Estimates, from a fitted model

# ML-estimated average volume per atom [Å³]; ML-estimated thermal conductivity [W/(m K)]; ML-estimated melting point [K]; ML-estimated enthalpy of formation ΔH_f [eV/atom]; ML-estimated bulk modulus B [GPa]
KYNiWO$_6$ is 12.21 2.5 1800 -2.53 133
NaSrGe3ErO9 is 14.06 2.0 1600 -2.58 86
ZrZn$_3$ is 16.53 39 1400 -0.36 100
Nd(In2Ni)3 is 19.57 24 1200 -0.35 89
CeNb6Sn6 (P6/mmm) is 21.3 3.4 1800 -0.37 119
Cs$_2$MnSiO$_4$ is 18.49 1.3 1300 -2.49 50.0
Na$_3$Pb$_3$Ag$_2$S$_{16}$Sb$_7$ is 24.2 0.52 890 -0.47 33.5
Li$_3$Ge$_3$Te$_2$ is 22.6 2.4 960 -0.53 33.9
NbTeBiO$_3$ is 17.40 1.3 1300 -1.75 69
Ba$_5$Al$_4$Bi$_5$ is 35.3 1.2 1200 -0.68 32.5
CdCu6S3H4Br2O4 is 14.99 1.0 860 -0.68 41.4
SnN$_2$O$_6$ is 13.64 2.4 570 -0.63 19.8
Eu$_2$Hf$_7$ is 25.8 8 1800 -0.06 66
BaAgSn3 is 28.3 27 1100 -0.45 49.3
PtGeNd is 21.2 6.2 1800 -1.12 137
PSbSe2 is 26.9 1.1 690 -0.15 22.1